ML estimates for materials that may not exist (not simulated directly)

Calculations on Mg4Zn3Sb (P4/mmm) with ML-DFT-r2SCAN yield a cell volume per atom of 19.5 A^3/atom.

Calculations on BaCa2S3 (P-3m1) (at 300 K) with ML-r2SCAN+rVV10 yield a lattice contribution to the thermal conductivity with 100 nm grains of 3.41 W/m-K.

Calculations on CrBr2·2H2O (C2/m) (at 300 K) with ML-r2SCAN+U yield a median group velocity of heat-carrying phonons of 2.03 km s⁻¹.

Calculations on La2Rh3CoAs4 (P-4m2) with ML-DFT-r2SCAN yield an unscreened plasma energy of the conduction electrons of 2.79 eV.